# Surrogate-model predictions for materials that may not exist (not simulated directly)

With ML-r²SCAN, we obtain for crystalline W3Nb on an a-HfSiO4 substrate, with 4.5 O/nm² at the interface (remark: a learned potential made the glass) a unrelaxed work of separation of 1.74 J/m².